Estimates, from a fitted model

ML-estimated atomic volume Ω [Å³]:
SbHSF$_{8}$, 14.59
MgSb$_{2}$Cl$_{12}$, 29.1
CuH$_{6}$Ru$_{2}$O$_{7}$, 8.64
KAgTe, 30.5
RuVO$_{3}$INF$_{6}$, 15.42
RbLiH$_{4}$Te$_{2}$N$_{2}$O$_{6}$ [No. 2], 13.12
Zr$_{0.4}$Hf$_{0.6}$O$_{2}$, 11.66
BaZr$_{9}$Sb$_{6}$HCl$_{19}$, 26.7